# Output of a DFT surrogate for real and hypothetical materials

We ran ML-r2SCAN on RhPd<sub>2</sub>Bi<sub>9</sub>Ca<sub>9</sub> in P4mm, no. 99 and found that its room-temperature resistivity is 54 uOhm cm. When Y8Al30Ni6Sb in P-3 is calculated with ML-r2SCAN, the room-temperature resistivity is 31.9 uOhm cm. We ran ML-r2SCAN on Mn<sub>2</sub>Nb<sub>4</sub>P in Fd-3m, no. 227 and found that its room-temperature resistivity is 168 uOhm cm. When Ni<sub>4</sub>Y<sub>7</sub>As<sub>5</sub>Se<sub>3</sub> in P3m1, no. 156 is calculated with ML-r2SCAN, the room-temperature resistivity is 61 uOhm cm. We ran ML-r2SCAN on BaMg3ZrSc3 in P4/mbm and found that its room-temperature resistivity is 95 uOhm cm. When Mg<sub>3</sub>Th in P2/c, no. 13 is calculated with ML-r2SCAN, the room-temperature resistivity is 43.1 uOhm cm. When Ni<sub>2</sub>Cu<sub>7</sub>S<sub>12</sub> in P-31m, no. 162 is calculated with ML-r2SCAN, the room-temperature resistivity is 81 uOhm cm. When Bi<sub>10</sub>Sm<sub>5</sub>Sr<sub>2</sub>Na<sub>3</sub> in C2/m, no. 12 is calculated with ML-r2SCAN, the room-temperature resistivity is 63 uOhm cm. We ran ML-r2SCAN on IrGa2 in Imma and found that its room-temperature resistivity is 25.3 uOhm cm. When Li8Al2Co9Ni7 in I4/mmm is calculated with ML-r2SCAN, the room-temperature resistivity is 12.3 uOhm cm. When SnTi<sub>6</sub>N<sub>4</sub> in P2/m, no. 10 is calculated with ML-r2SCAN, the room-temperature resistivity is 54 uOhm cm. We ran ML-r2SCAN on Ru<sub>4</sub>Ag<sub>4</sub>O<sub>13</sub> in P312, no. 149 and found that its room-temperature resistivity is 129 uOhm cm.